Machine-learning estimates for known or invented materials

With ML-r²SCAN+rVV10, we obtain for a (211)-oriented tetragonal Be2 Ga1 Ru2 surface [P4/mbm] a work function of 4.8 eV.
Calculations on a-Ge56Sb10Se21Te13 with ML-r²SCAN+rVV10 (remark: a learned potential made the glass) yield a Young's modulus of 40 GPa.
Calculations on trigonal Be2 Te3 Zn1 [P31] with ML-r²SCAN+rVV10 yield a hole mass of 0.5 m_e.
With ML-r²SCAN, we obtain for tetragonal Ga2 Ir2 Pt5 Zn1 [I4/mmm] a bulk modulus of 241 GPa.